These calculated values have been blurred a little, so none is exact.

For diffusion of the Ge$_{In}$-Va$_{In}$ complex in bixbyite indium oxide (Ia$\bar{3}$, q=-2), approximate r2SCAN meta-GGA gives the top of the highest hop in which the guest moves as about 2.34 eV.
The approximate r²SCAN (Ansatz, relaxing) functional places the segregation energy per defect for a Σ3(112) grain boundary in Cu with H at interstitial site 1 and substitutional Si at the tight site at about -0.2 eV.
Estimated binding energy (positive if they attract) (Fermi level at mid-gap) for the S$_{N}$–Sc$_{Al}$ complex in AlN (aluminum nitride) (approximate HSE06 hybrid DFT): 0.32 eV.
The approximate HSE06 hybrid DFT data give the binding energy (positive if they attract) (La_Hf(-1) + W_Hf(-4) → La_Hf–W_Hf(-5)) for the La$_{Hf}$–W$_{Hf}$ complex in HfZrO$_4$ (HZO) (Pc, long-range-ordered alloy) (remark: some electrons of La_Hf–W_Hf(-5) may be the host's own; La_Hf–W_Hf(-5) may not be converged; some electrons of W_Hf(-4) may be the host's own) as about 0.3 eV.
In this work, the electron barrier from the first layer into the second for the junction between SrHf$_{0.5}$Ti$_{0.5}$O$_3$ and KSbO$_3$, pseudomorphic on SrTiO$_3$(001) (remark: this method failed a lab check: barrier for electrons) at the approximate dielectric-dependent hybrid+SOC level is -3.9 eV.
When an interstitial hydrogen atom at the interface of In$_{0.5}$Ga$_{0.5}$P grown on (001)-oriented GaAs (at a coverage of 1.56 × 10¹⁴ atoms cm⁻²) is treated with approximate r2SCAN meta-GGA, the segregation energy (from the interior of In0.5Ga0.5P) is about 0.0 eV.
